Surrogate-model predictions for possibly hypothetical materials (not simulated directly)

| compound | method | remark | result |
|---|---|---|---|
| In₀.₁₈₇₅Ga₀.₈₁₂₅N–In₀.₃₁₂₅Al₀.₃₇₅Ga₀.₃₁₂₅N heterointerface, pseudomorphic on AlN(0001) | ML-HSE06 with spin–orbit coupling | this method failed a lab check | CBM of In₀.₃₁₂₅Al₀.₃₇₅Ga₀.₃₁₂₅N relative to In₀.₁₈₇₅Ga₀.₈₁₂₅N 0.1 eV |
| In₀.₁₂₅Ga₀.₈₇₅As–GaAs₀.₅₆₂₅P₀.₄₃₇₅ heterointerface, pseudomorphic on In₀.₆₂₅Al₀.₃₇₅As(001) | ML-HSE06 with spin–orbit coupling | this method failed a lab check | CBM of GaAs₀.₅₆₂₅P₀.₄₃₇₅ relative to In₀.₁₂₅Ga₀.₈₇₅As 0.3 eV |
| In₀.₅Al₀.₁₂₅Ga₀.₃₇₅As–InAs₀.₁₂₅P₀.₈₇₅ heterointerface, pseudomorphic on In₀.₃₇₅Al₀.₆₂₅As(001) | ML-HSE06 with spin–orbit coupling | this method failed a lab check | CBM of InAs₀.₁₂₅P₀.₈₇₅ relative to In₀.₅Al₀.₁₂₅Ga₀.₃₇₅As 0.1 eV |
| CdS₀.₀₆₂₅Se₀.₉₃₇₅–In₀.₃₇₅Al₀.₆₂₅P₀.₁₂₅Sb₀.₈₇₅ heterointerface, pseudomorphic on GaP₀.₀₆₂₅Sb₀.₉₃₇₅(001) | ML-HSE06 with spin–orbit coupling | this method failed a lab check | CBM of In₀.₃₇₅Al₀.₆₂₅P₀.₁₂₅Sb₀.₈₇₅ relative to CdS₀.₀₆₂₅Se₀.₉₃₇₅ 1.2 eV |
| GaP–AlAs₀.₈₇₅P₀.₁₂₅ heterointerface, pseudomorphic on GaP(001) | ML-HSE06 with spin–orbit coupling | this method failed a lab check | CBM of AlAs₀.₈₇₅P₀.₁₂₅ relative to GaP -0.5 eV |
| Al₀.₅₆₂₅Ga₀.₄₃₇₅N–In₀.₁₂₅Al₀.₆₂₅Ga₀.₂₅N heterointerface, pseudomorphic on AlN(0001) | ML-HSE06 with spin–orbit coupling | this method failed a lab check | CBM of In₀.₁₂₅Al₀.₆₂₅Ga₀.₂₅N relative to Al₀.₅₆₂₅Ga₀.₄₃₇₅N -0.5 eV |
| In0.375Ga0.625P/Al0.5625Ga0.4375As0.625P0.375 on GaAs(001) | ML-HSE06 with spin–orbit coupling | this method failed a lab check | CBM of Al₀.₅₆₂₅Ga₀.₄₃₇₅As₀.₆₂₅P₀.₃₇₅ relative to In₀.₃₇₅Ga₀.₆₂₅P -0.1 eV |
| In₀.₃₁₂₅Al₀.₆₈₇₅N–Al₀.₈₇₅Ga₀.₁₂₅N heterointerface, pseudomorphic on AlN(0001) | ML-HSE06 with spin–orbit coupling | this method failed a lab check | CBM of Al₀.₈₇₅Ga₀.₁₂₅N relative to In₀.₃₁₂₅Al₀.₆₈₇₅N 1.5 eV |
| ZnS₀.₃₁₂₅Te₀.₆₈₇₅–In₀.₁₂₅Al₀.₈₇₅P heterointerface, pseudomorphic on GaP(001) | ML-HSE06 with spin–orbit coupling | this method failed a lab check | CBM of In₀.₁₂₅Al₀.₈₇₅P relative to ZnS₀.₃₁₂₅Te₀.₆₈₇₅ -0.4 eV |
| InAs/Hg0.375Mg0.625Se on AlSb(110) | ML-HSE06 with spin–orbit coupling | this method failed a lab check | CBM of Hg₀.₃₇₅Mg₀.₆₂₅Se relative to InAs 0.4 eV |
| AlAs₀.₁₈₇₅Sb₀.₈₁₂₅–Al₀.₅₆₂₅Ga₀.₄₃₇₅As heterointerface, pseudomorphic on AlP(001) | ML-HSE06 with spin–orbit coupling | this method failed a lab check | CBM of Al₀.₅₆₂₅Ga₀.₄₃₇₅As relative to AlAs₀.₁₈₇₅Sb₀.₈₁₂₅ 0.5 eV |
| InAs₀.₁₈₇₅P₀.₈₁₂₅–In₀.₇₅Ga₀.₂₅As₀.₈₇₅P₀.₁₂₅ heterointerface, pseudomorphic on InP(001) | ML-HSE06 with spin–orbit coupling | this method failed a lab check | CBM of In₀.₇₅Ga₀.₂₅As₀.₈₇₅P₀.₁₂₅ relative to InAs₀.₁₈₇₅P₀.₈₁₂₅ -0.3 eV |